Estimates, from a fitted model

For each compound: ML-estimated band-gap energy [electronvolts]; ML-estimated bulk modulus [GPa]; ML-estimated thermal conductivity [W/(m K)]; ML-estimated Young's modulus [gigapascals]
Ru0.21Sn0.79AsS: 0.9 47.6 1.6 72
Cd0.92Mn0.08Te: 1.7 40.6 2.1 36
Rb2SnBr2.81I3.19: 1.6 11.6 0.43 14
Yb0.7Sc0.3S: 0.62 80 3.2 120
Li0.75Na0.25BF4: 11.4 14.6 2.3 21
NiSi3As3: 0.8 85 5.4 120
KSe2: 1.6 15.3 0.9 21
RbZn6Fe4BiO13: 2.1 119 3.2 120